Sr3P4 (Fdd2), B_P; ML-r2SCAN+rVV10 with HSE06 band edges (remark: further charges may be stable); transition level above valence band (0/-1) 1.17 eV
BaSiP2O8 (C2/m), Nb_Si; ML-HSE (remark: further charges may be stable); transition level above valence band (0/-1) 5.14 eV
Mg3B2N4 (C2/c), B_N; ML-DD-RSH-CAM (remark: further charges may be stable); transition level above valence band (0/-1) 3.04 eV
PtSi3As2 (P1), O on As's site; ML-HSE (remark: further charges may be stable); transition level above valence band (0/-1) 0.64 eV
Cd2Sb2O7 (Imma), Li_Cd; ML-HSE (remark: further charges may be stable); transition level above valence band (0/-1) 0.66 eV
InCdSbTe (R3m), C_Sb; ML-HSE (remark: further charges may be stable); transition level above valence band (0/-1) 0.01 eV
Ga2Ca5As6 (Pbam), Sn_As; ML-r2SCAN with HSE06 band edges (remark: further charges may be stable); transition level above valence band (0/-1) 0.43 eV
Sr4SbAsO (I4mm), Sc_O; ML-r2SCAN+rVV10 with HSE06 band edges (remark: further charges may be stable); transition level above valence band (0/-1) 1.55 eV
Ca3Ge2P4 (P21/c), Si on P's site; ML-HSE (remark: further charges may be stable); transition level above valence band (0/-1) 0.46 eV
HfTiO4 (I41/a), Nb on Hf's site; ML-HSE (remark: further charges may be stable); transition level above valence band (0/-1) 4.30 eV
SnBeAsP (I212121), Li_Be; ML-r2SCAN with HSE06 band edges (remark: further charges may be stable); transition level above valence band (0/-1) 0.02 eV
SnMg2SiAs4 (I-4), Al_Si; ML-r2SCAN+rVV10 with HSE06 band edges (remark: further charges may be stable); transition level above valence band (0/-1) 0.07 eV
Mg4Te3S (Pmn21), Li on Mg's site; ML-HSE (remark: further charges may be stable); transition level above valence band (0/-1) 0.68 eV
C3H3Br2Cu2N3 (P63mc), Ru_Cu; ML-r2SCAN with HSE06 band edges (remark: further charges may be stable); transition level above valence band (0/-1) 2.00 eV
Ta3N5 (C2/c), V_N; ML-r2SCAN with HSE06 band edges (remark: further charges may be stable); transition level above valence band (0/-1) 2.41 eV
LaSrSbTe (R3m), Mg_La; ML-HSE (remark: further charges may be stable); transition level above valence band (0/-1) 0.02 eV